Surrogate-model predictions for real and hypothetical materials (not simulated directly):

At the ML-r2SCAN+rVV10 level, YRuBi2 in P4/nmm shows a lowest volume plasmon energy Ep of 15 eV.
According to ML-r2SCAN+rVV10, CuSiBi in R-3m has a lowest volume plasmon energy Ep of 16 eV.
According to ML-r2SCAN, Co3NiGe4 in R3 has a lowest volume plasmon energy Ep of 20 eV.
At the ML-r2SCAN level, ScNa3C4 in Pm-3m shows a lowest volume plasmon energy Ep of 4 eV.
At the ML-r2SCAN level, Zn8PtSi2 in C2/m shows a lowest volume plasmon energy Ep of 14 eV.
At the ML-r2SCAN level, PdRhZnAl in F-43m shows a lowest volume plasmon energy Ep of 17 eV.
According to ML-r2SCAN, Rh2SnGa in Pmmn has a lowest volume plasmon energy Ep of 16 eV.
According to ML-r2SCAN, MgIr4Sn6 in I-42m has a lowest volume plasmon energy Ep of 17 eV.
According to ML-r2SCAN, Ba4AgAl in P4/mmm has a lowest volume plasmon energy Ep of 8 eV.
According to ML-r2SCAN, Ba4PtNi2 in C2/m has a lowest volume plasmon energy Ep of 7 eV.
According to ML-r2SCAN, La3ZnIn3 in C2/m has a lowest volume plasmon energy Ep of 12 eV.
According to ML-r2SCAN, Sr6PrZn5 in Cmmm has a lowest volume plasmon energy Ep of 10 eV.